Estimated by a model fitted to DFT

Compound; Space group; Case; Theory; Remark; Result
tetragonal ZrO2; -; Cl substituting O and migrating via a O vacancy [-1]; ML-predicted r2SCAN; -; kinetic barrier to long-range diffusion 2.9 eV
SiC; F-43m; vacancy-assisted As on C sites (with V_C) with charge 0, 3C; ML-predicted r2SCAN; -; energy barrier for diffusion (excluding formation) 4.39 eV
α-quartz GeO2; -; P at an O site beside a Mg_Ge substitution; ML-estimated HSE06; -; reaction energy gain for Mg_Ge(-1) + P_O(0) → Mg_Ge–P_O(-1) 2.58 eV
HfZrO4; Pc; first-neighbour pair formed by the Fe_i defect and substitutional Hf on the O site, an ordered alloy; ML-HSE06; shallow levels aren't counted; E(0/-1) − E_VBM 4.8 eV